Rough figures, taken from calculations and perturbed at random.

The predicted ε(2+/1+) − Ev for germanium substituting for zirconium neighboring gallium substituting for zirconium in baddeleyite (O2Zr) (remark: the host may rearrange around Ga_Zr–Ge_Zr(+1); the host may rearrange around Ga_Zr–Ge_Zr(+2)), using approximate HSE06, is about -0.2 eV.
According to approximate HSE06, the acceptor ionization energy (0/1-) for an interstitial cobalt atom neighboring a zinc substitutional in diamond cubic Si equals 0.53 eV.
For an interstitial nickel atom neighboring a sulfur substitutional in diamond cubic Si (Fd-3m) (remark: S_Si–Ni_i(-1) has rearranged away from the named sites), approximate HSE06 gives the acceptor ionization energy (0/1-) as about 0.98 eV.
For Si on Sc's site next to Si on Sc's site in cubic Sc2O3 (Ia-3), the ε(0/2-) − Ev at the approximate PBE0 level of theory is 5.32 eV.
In the approximate HSE06 description of an oxygen interstitial neighboring an interstitial hydrogen atom in m-HfO2, the ε(2+/1+) − Ev is 0.2 eV.
Using approximate HSE06, we find that the ε(1+/0) − Ev for fluorine substituting for sulfur neighboring carbon substituting for sulfur in molybdenite (MoS2) (P6_3/mmc) (remark: at or just beyond a band edge in HSE06) is about -0.47 eV.
The entry for La vacancy in rhombohedral LaAlO3 (R-3c) records the approximate PBE0 ε(1-/2-) − Ev as 1.33 eV.
Checked the approximate r2SCAN acceptor ionization energy (0/1-) for a nitrogen interstitial neighboring scandium substituting for gallium in wurtzite GaN and got 2.3 eV.
